Rough figures, taken from calculations and perturbed at random

formula, symmetry, system, functional, remark, result
monoclinic ordered Hf₀.₅Zr₀.₅O₂, Pc, "Mg_Hf–Sc_Hf center, an ordered alloy", approximate HSE06, -, transition level above valence band (-1/-3) 2.04 eV
cubic Y2O3, Ia-3, Hf on Y's site next to interstitial O, approximate HSE06, -, transition level above valence band (+1/-1) 1.88 eV
quartz (SiO₂), P3₂21, point defect Ge_Si, approximate HSE06, -, transition level above valence band (0/-1) 6.5 eV
ZB GaAs, -, Ga_As–S_As center, approximate HSE06, -, transition level above valence band (+1/0) 0.41 eV
monoclinic ZrO₂, -, Ge_Zr–Ge_Zr center, approximate HSE06, -, transition level above valence band (+1/0) 0.66 eV
w-AlN, -, Hf_Al–Si_Al center, approximate HSE06, the host may rearrange around Hf_Al–Si_Al(-2), transition level above valence band (-1/-2) 5.16 eV
A-type La₂O₃, -, Zr_La–Oᵢ center, approximate HSE06, the host may rearrange around Zr_La–O_i(-3), transition level above valence band (-1/-3) 5.12 eV
zinc blende InP, -, Sn_In–Hᵢ center, approximate HSE06, -, transition level above valence band (+2/0) 0.88 eV
monoclinic HfO₂, -, W_Hf–Y_Hf center, approximate HSE06, -, transition level above valence band (+1/0) 2.79 eV
2H-WS2, P63/mmc, C on S's site next to Mo on W's site, approximate HSE06, -, transition level above valence band (0/-1) 0.88 eV
wurtzite GaN, P6₃mc, Fe_Ga–Li_Ga center, approximate HSE06, -, transition level above valence band (+1/0) -0.41 eV
beta-Ga₂O₃, C2/m, Ge_Ga–Hf_Ga center, approximate HSE06, at or just beyond a band edge in HSE06, transition level above valence band (+2/0) 4 eV
3C-SiC, F4̄3m, O_C–Va_C center, approximate HSE06, -, transition level above valence band (+1/0) 1.75 eV
diamond (C), -, As_C–Be_C center, approximate HSE06, -, transition level above valence band (+1/0) 1.35 eV
α-Al₂O₃, -, F_O–N_O center, approximate HSE06, -, transition level above valence band (+2/+1) 0.52 eV
monoclinic InGaZnO₄, P2/m, "Al_Ga–Zn_Ga center, an ordered alloy", approximate HSE06, -, transition level above valence band (0/-1) 0.72 eV